Neither calculated nor measured, every value below is a machine-learned model's estimate of what the named method would find. Some random noise has been added.

Applied to a complex of a S interstitial defect and substitutional vanadium on the Si site in zinc-blende GeSi (ordered mixed crystal), ML-estimated HSE gives the binding energy (positive if they attract) (between neutral defects) as about 1.99 eV.
ML-estimated HSE puts the complex binding energy for neutral pair from neutral constituents (isolated defects minus complex) for the (N(Ge)–Li(Ge)) defect complex in zinc blende SiGe (ordered arrangement of the alloy atoms) at 1.5 eV.
With exchange and correlation described by ML-estimated HSE, the overall cluster binding energy (all species neutral, positive when more stable than the fully separated parts) for a complex of one vacancy and one Sn and three As on adjoining lattice sites in diamond cubic Si (Fd-3m) is about 5.6 eV.
The predicted trapping energy (energy released when the neutral cluster binds one more neutral interstitial) for a monovacancy with four P substituted in its first shell in diamond cubic Si (Fd-3m) after capturing vanadium at an interstitial site, using ML-estimated HSE, is 2.06 eV.
When a vacancy of Ge next to Pd on Si's site in zinc-blende SiGe (F-43m, an ordered alloy) is treated with ML-estimated HSE, the binding energy of the complex for neutral defects (positive means attraction) is 2.8 eV.
Q: What is the ML-estimated HSE pairing energy for neutral pair from neutral constituents (energy released on pairing) for the Mn interstitial next to a substitutional Ag impurity in silicon-I? A: about 1.83 eV.
In ML-estimated HSE, the binding energy (positive if they attract) (between neutral defects) associated with a defect pair of N incorporated on the Si sublattice and the Ge vacancy (NSi–VGe) in zinc-blende Si0.5Ge0.5 (chemically ordered alloy) is 1.1 eV.
For a Ta_Ge-As_Ge pair in diamond-cubic Ge (Fd-3m), the complex binding energy for neutral pair from neutral constituents (> 0 is attractive) expected from ML-estimated HSE is about 1.1 eV.
Within ML-estimated HSE, the capture energy (drop in energy on adding one neutral interstitial to the neutral cluster) for the hafnium interstitial trapped by a monovacancy with two Zn substituted in its first shell in diamond-cubic Ge (#227) comes to about 2.37 eV.
In the case of the Wᵢ-Znᵢ complex in α-germanium, the Eb (neutral pair from neutral constituents, energy cost of separating the pair) from ML-estimated HSE is 0.7 eV.
Density functional theory with ML-estimated HSE puts the pair binding energy (isolated defects minus complex) for neutral pair from neutral constituents for the Pd-Pd pair (Pd(i)–Pd(i)) in diamond cubic Si at 1.2 eV.
The binding energy of the complex (energy cost of separating the pair) for neutral defects that ML-estimated HSE assigns to interstitial Li next to interstitial Zr in zinc-blende SiGe (F-43m, an ordered alloy) is about 0.6 eV.
